Machine-learning estimates, not calculations

Crystal & Functional & Remark & Result \\
\hline
CoAl$_{2}$O$_{4}$(111) [Fd$\bar{3}$m]/Ta$_{2}$O$_{5}$(100) [C2/c] & ML-r2SCAN+rVV10 & - & work per unit area to separate the interface into two free surfaces 1.82 J/m² \\
LaRh(111) [Cmcm]/Pt(111) [Fm$\bar{3}$m] & ML-r2SCAN+rVV10 & - & work per unit area to separate the interface into two free surfaces 3.65 J/m² \\
NdMg$_{2}$(111) [Fd$\bar{3}$m]/GaN(0001)B [P6$_{3}$mc] & ML-r2SCAN+rVV10 & this method failed a lab check: work of separation & work per unit area to separate the interface into two free surfaces 3.62 J/m² \\
NbAs(001) [I4$_{1}$md]/RuS$_{2}$(100) [Pa$\bar{3}$] & ML-r2SCAN+rVV10 & this method failed a lab check: work of separation & work per unit area to separate the interface into two free surfaces 3.03 J/m² \\
Pm-3m BaMoO3(100) on P-6m2 MoP(0001) & ML-r2SCAN+rVV10 & - & work per unit area to separate the interface into two free surfaces 3.97 J/m² \\
Pt$_{3}$Sn(111)–SrMoO$_{3}$(110) interface & ML-r2SCAN+rVV10 & this method has passed no lab check, and failed one on pairs that react & reversible work per unit area to separate the interface into two free surfaces 1.51 J/m² \\
P63/mmc TiSe(10-10) on P42/mnm ZnSb2O6(100) & ML-r2SCAN+rVV10 & this method failed a lab check: work of separation & work per unit area to separate the interface into two free surfaces 2.45 J/m² \\
CaSe(100) [Fm$\bar{3}$m]/Ca$_{2}$PI(10$\bar{1}$4) [R$\bar{3}$m] & ML-r2SCAN+rVV10 & - & work per unit area to separate the interface into two free surfaces 0.35 J/m² \\
NbB(001) [Cmcm]/WSi$_{2}$(001) [I4/mmm] & ML-r2SCAN+rVV10 & - & work per unit area to separate the interface into two free surfaces 4.29 J/m² \\
Fm-3m Cu(100) on P43212 SiO2(001) & ML-r2SCAN+rVV10 & this method failed a lab check: work of separation & work per unit area to separate the interface into two free surfaces 1.88 J/m² \\
La$_{2}$O$_{2}$Se(0001) [P$\bar{3}$m1]/Ba$_{2}$PbO$_{4}$(112) [I4/mmm] & ML-r2SCAN+rVV10 & - & work per unit area to separate the interface into two free surfaces 1.15 J/m² \\
Ir$_{3}$Ge$_{7}$(100) [Im$\bar{3}$m]/PaIr$_{3}$(100) [Pm$\bar{3}$m] & ML-r2SCAN+rVV10 & - & work per unit area to separate the interface into two free surfaces 4.05 J/m² \\
TaS$_{2}$(0001) [P6$_{3}$/mmc]/CuAu$_{3}$(100) [Pm$\bar{3}$m] & ML-r2SCAN+rVV10 & - & work per unit area to separate the interface into two free surfaces 1.5 J/m² \\
I41md NbAs(001) on R-3m PtTe(0001) & ML-r2SCAN+rVV10 & - & work per unit area to separate the interface into two free surfaces 2.48 J/m² \\
F-43m AlAs(100) on P4/nmm AgLaOS(102) & ML-r2SCAN+rVV10 & - & work per unit area to separate the interface into two free surfaces 1.48 J/m² \\
Li(110)–Sr-terminated SrHfO$_{3}$(101) interface & ML-r2SCAN+rVV10 & this method failed a lab check: a work of adhesion's change between two substrates & reversible work per unit area to separate the interface into two free surfaces 0.91 J/m² \\
Be(0001)–corundum-structured In$_{2}$O$_{3}$(0001) interface & ML-r2SCAN+rVV10 & this method failed a lab check: a work of adhesion's change between two substrates & reversible work per unit area to separate the interface into two free surfaces 1.43 J/m² \\
FeS$_{2}$(100) [Pa$\bar{3}$]/CsPbCl$_{3}$(100) [Pm$\bar{3}$m] & ML-r2SCAN+rVV10 & - & work per unit area to separate the interface into two free surfaces 0.61 J/m² \\
LaSn$_{3}$(100) [Pm$\bar{3}$m]/CoAl(110) [Pm$\bar{3}$m] & ML-r2SCAN+rVV10 & - & work per unit area to separate the interface into two free surfaces 2.39 J/m² \\
CoSi$_{2}$(111) [Fm$\bar{3}$m]/Co$_{2}$MnSi(111) [Fm$\bar{3}$m] & ML-r2SCAN+rVV10 & - & work per unit area to separate the interface into two free surfaces 6.04 J/m² \\
ZnS(110) [F$\bar{4}$3m]/Rb$_{2}$O(110) [Fm$\bar{3}$m] & ML-r2SCAN+rVV10 & - & work per unit area to separate the interface into two free surfaces 0.95 J/m² \\
W(110)–TaC(110) interface & ML-r2SCAN+rVV10 & this method has passed no lab check, and failed one on pairs that react & reversible work per unit area to separate the interface into two free surfaces 5.45 J/m² \\
Fddd TiSi2(001) on P3121 AlPO4(0001) & ML-r2SCAN+rVV10 & this method failed a lab check: work of separation & work per unit area to separate the interface into two free surfaces 1.83 J/m² \\
AlAs(110) [F$\bar{4}$3m]/BaSrTi$_{2}$O$_{6}$(110) [I4mm] [perovskite (100)] & ML-r2SCAN+rVV10 & - & work per unit area to separate the interface into two free surfaces 1.11 J/m² \\